Estimated by a model fitted to DFT

wurtzite GaN, complex of S substituting for N and the N vacancy (S_N–V_N)
functional: ML-estimated HSE06
complex binding energy (positive means attraction) for (S_N–V_N)⁺ formed from S_N⁺ + V_N⁰: 0.42 eV

β-Ga2O3, interstitial Pd (Pd_i) diffusion, q = +2
functional: ML-r2SCAN
migration barrier: 0.78 eV

Ge (Fd-3m), P migration by the interstitial mechanism, diamond-cubic, charge -1
functional: ML-predicted HSE06
migration barrier: 0.69 eV

baddeleyite-type HfO2, complex of Fe substituting for Hf and La substituting for Hf (Fe_Hf–La_Hf)
functional: ML-estimated HSE06
complex binding energy (positive means attraction) for (Fe_Hf–La_Hf)⁺ formed from Fe_Hf⁺ + La_Hf⁰: 0.71 eV

zinc-blende AlAs, complex of Ag substituting for Al and Sn substituting for Al (Ag_Al–Sn_Al)
functional: ML-predicted HSE06
remark: shallow levels aren't counted
(-/0) charge transition level above the VBM: 0.85 eV

θ-Al2O3, interstitial Co (Co_i) diffusion, q = +1
functional: surrogate r2SCAN
migration barrier: 0.26 eV

zinc-blende GaAs, As-vacancy-assisted migration of As-site S, q = -1
functional: estimated r2SCAN
migration barrier: 2.62 eV

bixbyite In2O3 (#206), complex of N substituting for O and P substituting for O (N_O–P_O)
functional: ML-predicted HSE06
remark: shallow levels aren't counted
(4+/5+) charge transition level below the CBM: 2.47 eV

3C-SiC, Si-vacancy-assisted migration of Si-site Fe, q = +1
functional: ML-estimated r2SCAN
migration barrier: 5.29 eV

cubic diamond (C), complex of a H interstitial defect and a Na interstitial defect (H_i–Na_i)
functional: estimated HSE06
remark: shallow levels aren't counted
(0/+) charge transition level below the CBM: 3.03 eV

zinc-blende InP, complex of Nb substituting for In and Ti substituting for In (Nb_In–Ti_In)
functional: ML-estimated HSE06
remark: shallow levels aren't counted
(0/+) charge transition level below the CBM: 0.32 eV

rutile (TiO2), complex of Se substituting for O and the O vacancy (Se_O–V_O)
functional: ML-estimated HSE06
complex binding energy (positive means attraction) for (Se_O–V_O)²⁺ formed from Se_O⁰ + V_O²⁺: 0.44 eV

rhombohedral LaAlO3 (R-3c), I on O's site next to N on O's site
functional: surrogate HSE06
remark: shallow levels aren't counted
(2+/4+) charge transition level above the VBM: 1.12 eV

MgO (Fm-3m), Cd on Mg's site next to interstitial C
functional: ML-HSE06
remark: shallow levels aren't counted
(0/+) charge transition level above the VBM: 3.31 eV

monoclinic ZrO2, complex of Li substituting for Zr and N substituting for O (Li_Zr–N_O)
functional: estimated HSE06
complex binding energy (positive means attraction) for neutral pair from neutral constituents: 4.24 eV

CaF2 (#225), complex of Se substituting for F and a Cr interstitial defect (Se_F–Cr_i)
functional: ML-predicted HSE06
remark: shallow levels aren't counted
(0/+) charge transition level above the VBM: 5.01 eV

zircon-type HfSiO4, complex of In substituting for Si and the O vacancy (In_Si–V_O)
functional: estimated HSE06
complex binding energy (positive means attraction) for (In_Si–V_O)⁻ formed from In_Si⁻ + V_O⁰: 1.53 eV

Si2N2O (Cmc21), F on O's site next to Te on N's site
functional: ML-estimated HSE06
remark: shallow levels aren't counted
(2-/0) charge transition level below the CBM: 1.05 eV

cuprite (Cu2O), complex of Re substituting for Cu and Ta substituting for Cu (Re_Cu–Ta_Cu)
functional: ML-HSE06
complex binding energy (positive means attraction) for (Re_Cu–Ta_Cu)²⁺ formed from Re_Cu⁺ + Ta_Cu⁺: 0.12 eV

zinc-blende ZnS, Zn-vacancy-assisted migration of Zn-site Sr, q = -2
functional: surrogate r2SCAN
migration barrier: 1.83 eV

ordered Hf0.5Zr0.5O2 (#7), complex of F substituting for O and a K interstitial defect (F_O–K_i), ordered alloy phase
functional: ML-HSE06
complex binding energy (positive means attraction) for Fermi level in the middle of the gap: -0.09 eV

diamond cubic Si (#227), complex of Be on a lattice site and Pd on a lattice site (Be_Si–Pd_Si)
functional: ML-HSE06
complex binding energy (positive means attraction) for (Be_Si–Pd_Si)²⁻ formed from Be_Si²⁻ + Pd_Si⁰: 0.5 eV

InGaZnO4 (#10), complex of Mg substituting for Ga and Re substituting for In (Mg_Ga–Re_In), ordered alloy phase
functional: ML-estimated HSE06
complex binding energy (positive means attraction) for neutral pair from neutral constituents: 2.89 eV

wurtzite AlN (P63mc), In on Al's site next to Sn on Al's site
functional: ML-estimated HSE06
complex binding energy (positive means attraction) for neutral pair from neutral constituents: 0.03 eV